silver mercury aluminum selenide AgHg2AlSe4 in I-4, point defect N_Se
functional: ML-r²SCAN+rVV10 with HSE06 band edges
remark: further charges may be stable
acceptor ionization energy (-/0): 0.05 eV

TiTe2(0001)/BaS(100) junction
functional: ML-r²SCAN+rVV10
remark: this method failed a lab check
interface separation energy: 0.36 J/m2